Surrogate-model predictions

| formula | method | remark | interface separation energy [J m-2] |
|---|---|---|---|
| P2_1 ditellurium pentoxide (100)/P6_3/mmc Zr2N2S(0001) interface | ML-predicted r²SCAN+rVV10 | - | 1.27 |
| P6_3/mmc molybdenum ditelluride (0001)/I4/mmm praseodymium oxytelluride (101) interface | ML-predicted r²SCAN+rVV10 | - | 0.32 |
| F-43m NbRuSb(110)/I-42d silver indium selenide (101) interface | ML-predicted r²SCAN+rVV10 | - | 1.65 |
| Pnma germanium selenide (100)/R-3m LaCuO2(01-12) interface | ML-predicted r²SCAN+rVV10 | - | 0.62 |
| Pnma chrome carbide (100)/F-43m gallium phosphide (110) interface | ML-predicted r²SCAN+rVV10 | this method failed a lab check: work of separation | 2.77 |
| F-43m aluminum antimonide (110)/Fm-3m lead sulfide (110) interface | ML-predicted r²SCAN+rVV10 | - | 1.15 |
| Fm-3m vanadium nitride (100)/Cmc2_1 strontium bismuth tantalate (100) interface | ML-predicted r²SCAN+rVV10 | this method failed a lab check: work of separation | 1.28 |
| P2/c indium niobate (110)/R-3m RbYS2(11-20) interface | ML-predicted r²SCAN+rVV10 | - | 1.12 |
| P-6m2 tungsten carbide (10-10)/R-3m RbTbSe2(0001) interface | ML-predicted r²SCAN+rVV10 | this method failed a lab check: work of separation | 0.45 |
| Pnma titanium monosilicide (110)/Fm-3m lead(100) interface | ML-predicted r²SCAN+rVV10 | - | 1.35 |
| I4_1/amd thorium tetrachloride (101)/Pm-3m barium zirconate (110) interface | ML-predicted r²SCAN+rVV10 | - | 1.37 |
| F-43m cadmium sulfide (110)/P6_3/mmc molybdenum disulfide (0001) interface | ML-predicted r²SCAN+rVV10 | - | 0.27 |